Estimates for ideal, clean interfaces

Compound	Functional	Remark	W_sep [J m-2]
Cmcm AgCuS(110) on Fd-3m C(100)	ML-r²SCAN+rVV10	-	1.33
Fm-3m HoS(100) on Fm-3m Co2MnAl(110)	ML-r²SCAN+rVV10	-	2.15
NbTe₄ (100)/monoclinic ZrO₂ (11-1)	ML-r²SCAN+rVV10	this method failed a lab check: work of separation	0.43
RuB₂ (110)/ScSb (100)	ML-r²SCAN+rVV10	-	1.94
TaNi₃ (001)/LaGa₂ (0001)	ML-r²SCAN+rVV10	-	3.54
Pnma InSbS3(001) on P3121 GeO2(10-11)	ML-r²SCAN+rVV10	-	0.41
GaF₃ (0001)/CaCd₂Sb₂ (10-11)	ML-r²SCAN+rVV10	-	1.44
P42/mnm CoGa3(111) on Cmc21 MoP2(111)	ML-r²SCAN+rVV10	-	2.1
Pm-3m PrB6(111) on P-4m2 AlGaAs2(100) [zincblende (110)]	ML-r²SCAN+rVV10	this method failed a lab check: work of separation	0.89
AlAs (110)/Sr₂Nb₂O₇ (010)	ML-r²SCAN+rVV10	-	1.23
Pd (110)/BaMg₂As₂ (0001)	ML-r²SCAN+rVV10	this method failed a lab check: work of separation	2.8
In (101)/Mg (10-10)	ML-r²SCAN+rVV10	-	1.27